Predictions of a model fitted to DFT for materials that may not exist (not first-principles results)

GdPt2Sn in P63/mmc
functional: ML-r2SCAN
predicted energy gap: 0.0 eV

SnTeO4 in Pnc2, no. 30, vacant oxygen site (Va(O))
functional: ML-r2SCAN with HSE06 band edges
remark: further charges may be stable
(+1/0) donor level above the valence band: 1.7 eV

ScHf3N5 in P3m1
functional: ML-HSEsol
predicted energy gap: 1.7 eV

HgBeSe2 in Pna21, no. 33, lithium-on-mercury substitution (Li(Hg))
functional: ML-r2SCAN with HSE06 band edges
remark: further charges may be stable
(0/-1) acceptor level above the valence band: 0.1 eV

C(001) (diamond structure)–Co(0001) interface
functional: ML-r2SCAN+rVV10 with HSE06 band edges
n-SBH: 4.4 eV

V4CrTeO16 in Pca21, no. 29
functional: ML-r2SCAN
shear modulus G: 24 GPa

ZrC on Ge(001)
functional: ML-r2SCAN
interfacial energy per unit area (γ_int): 0.7 J m⁻²

LaY2Ga6 in P6/mmm, no. 191
functional: ML-r2SCAN
free-carrier plasma frequency: 4.0 eV

amorphous Sb23Mg16Te29S32
functional: ML-r2SCAN+rVV10
remark: a learned potential made the glass
gravimetric density: 4.6 g cm⁻³

Na2Cu3AuSe3 in I4122, no. 98, Cu–Au antisite pair, charge: 0
functional: ML-r2SCAN+rVV10
formation energy of a pair of neighbouring anti-site defects: 0.4 eV

Ag2MoS4 in I-42m, neutral Ag vacancy, Ag-rich
functional: ML-r2SCAN
energy of formation: 1.1 eV

Ta2Co2GaSb in I-42d, no. 122
functional: ML-r2SCAN
hole effective mass mh*: 1.1 m_e

ScHfIr2 in P4/mmm, no. 123, (111) surface
functional: ML-r2SCAN
surface energy: 1.8 J m⁻²

ordered PbAg2Cd0.5Zn0.5S4 in P-42m, no. 111
functional: ML-r2SCAN
shear modulus G: 14 GPa

Ca3AlN3 in Cmcm, no. 63, (001) surface, from the bulk band edges
functional: ML-r2SCAN
ionization energy: 3.3 eV

amorphous (Y2O3)0.629(Al2O3)0.095(HfO2)0.19(ZrO2)0.086
functional: ML-r2SCAN with HSE06's shift
remark: a learned potential made the glass; this method failed a lab check
predicted Tauc bandgap Eg: 5.4 eV